Estimated by a model fitted to DFT

Compound	Space group	System	Theory	Result
InGaZnO4	P2/m	Sn on Zn's site next to a vacancy of In, an ordered alloy	surrogate HSE06	complex binding energy (energy released on pairing) for Sn(Zn) (q = +2) + V(In) (q = 0) -> (Sn(Zn)–V(In)) (q = +2) 0.38 eV
monoclinic ZrO2	P21/c	F on O's site next to interstitial K	ML-HSE06	complex binding energy (energy released on pairing) for neutral defects 0.43 eV